Surrogate-model predictions

According to surrogate r²SCAN+rVV10, Mo3Ga(110) [Pm-3n] covered by TaAs2(20-1) [C2/m] has a work of separation per unit area of 3.44 J m-2.
At the surrogate r²SCAN+rVV10 level, YF3(010) [Pnma] covered by RuB2(100) [Pmmn] (remark: this method failed a lab check: work of separation) shows a work of separation per unit area of 0.49 J m-2.
At the surrogate r²SCAN+rVV10 level, HgI2(001) [P42/nmc] covered by TmOI(001) [P4/nmm] shows a work of separation per unit area of 0.18 J m-2.
At the surrogate r²SCAN+rVV10 level, SrSnO3(010) [Pnma] covered by BaMoO4(001) [I41/a] shows a work of separation per unit area of 1.34 J m-2.
At the surrogate r²SCAN+rVV10 level, RuTe2(111) [Pa-3] covered by ScB12(111) [Fm-3m] (remark: this method failed a lab check: work of separation) shows a work of separation per unit area of 2.33 J m-2.
According to surrogate r²SCAN+rVV10, LaAlO3(10-14) [R-3c] covered by Ta2N(10-10) [P-31m] (remark: this method failed a lab check: work of separation) has a work of separation per unit area of 1.9 J m-2.
At the surrogate r²SCAN+rVV10 level, RbCl(110) [Fm-3m] covered by Ba2ZnAs2(010) [Ibam] shows a work of separation per unit area of 0.36 J m-2.
According to surrogate r²SCAN+rVV10, Ga2O3(01-12) [R-3c] covered by Fe(100) [Im-3m] (remark: this method failed a lab check: work of separation) has a work of separation per unit area of 1.89 J m-2.